Estimates, from a fitted model

compound | ML-estimated highest phonon frequency [meV]
Li₃Si₄F₁₉ is 102
TbO₂Rh₂C (I4/mmm, #139) is 138
Ba₂LiSi₃ (C2/m, #12) is 59.1
AgNiS₄ is 57.4
Ba₃GdTa₅ZnO₁₈ is 108
Co₀.₀₂Mn₂.₉₈TeO₆ is 90.2
Fe₄Ir₂O₉ is 85.5
S0.77Ti0.23GeO4 is 138